Task: estimate the ML-HSE06 result for amorphous S67La33 oxynitride with 11% N (remark: a learned potential made the glass).
Answer: estimated energy gap including band tails 4.84 eV

Q: What does ML-r2SCAN give for amorphous Al49Mg45As3Ti3 oxide (remark: a learned potential made the glass)?
A: The estimated energy gap including band tails is 3.57 eV.

Task: estimate the ML-r2SCAN result for a-Sr31.7Si15.6O32.1N20.5 (remark: a learned potential made the glass).
Answer: estimated energy gap including band tails 2.13 eV

Task: estimate the ML-r2SCAN+D3 result for amorphous Ga24Si11Te65 (remark: a learned potential made the glass).
Answer: estimated bandgap without tail states 1.21 eV

Q: What does ML-r2SCAN give for amorphous Si76Ta24 oxynitride with 11% N (remark: a learned potential made the glass)?
A: The estimated energy gap including band tails is 2.93 eV.

Q: What does ML-HSE06 give for amorphous germanium-arsenic-tellurium-selenium (39 at.% Ge, 22 at.% As, 8 at.% Te and 31 at.% Se) (remark: a learned potential made the glass)?
A: The estimated bandgap without tail states is 1.60 eV.

Task: estimate the ML-r2SCAN result for a-Si33.1Sc1.7O58N7.2 (remark: a learned potential made the glass).
Answer: estimated energy gap including band tails 3.87 eV

Task: estimate the ML-r2SCAN result for amorphous Sr-doped SiO2 (4 cation % Sr) (remark: a learned potential made the glass).
Answer: estimated energy gap including band tails 4.79 eV

Q: What does ML-r2SCAN give for amorphous Al60La29Si11 oxide (remark: a learned potential made the glass)?
A: The estimated energy gap including band tails is 4.23 eV.

Q: What does ML-r2SCAN+D3 give for amorphous gallium-silicon-tellurium-sulfur (8 at.% Ga, 14 at.% Si, 64 at.% Te and 14 at.% S) (remark: a learned potential made the glass)?
A: The estimated bandgap without tail states is 1.12 eV.

Q: What does ML-HSE06 give for amorphous silicon-selenium-sulfur (31 at.% Si, 53 at.% Se and 16 at.% S) (remark: a learned potential made the glass)?
A: The estimated bandgap without tail states is 3.15 eV.

Task: estimate the ML-HSE06 result for amorphous As52Ta38Y10 oxide (remark: a learned potential made the glass).
Answer: estimated energy gap including band tails 4.65 eV